Output of a DFT surrogate for possibly hypothetical materials

At the ML-r²SCAN+rVV10 level, NbCo<sub>2</sub>Te<sub>2</sub> (2L) (remark: this method failed a lab check) shows an ideal work of separation of 0.379 J/m^2.

At the ML-r²SCAN+rVV10 level, bilayer GeNCl (remark: this method failed a lab check) shows an ideal work of separation of 0.210 J/m^2.

According to ML-r²SCAN+rVV10, bilayer SiP2S6 (remark: this method failed a lab check) has an ideal work of separation of 0.259 J/m^2.

At the ML-r²SCAN+rVV10 level, CaI<sub>2</sub>(H<sub>2</sub>O)<sub>2</sub> (2L) (remark: this method failed a lab check) shows an ideal work of separation of 0.326 J/m^2.